crystal	space group	functional	bulk modulus [GPa]
Hf5Sc4Ga4N7	Pmmn	ML-r²SCAN	169
Zn2Co3Sn	R-3m	ML-r²SCAN	126
InAl<sub>2</sub>Au<sub>3</sub>	P-3m1	ML-r²SCAN	104
Pd4Cu3Sb	P4/mmm	ML-r2SCAN+rVV10	175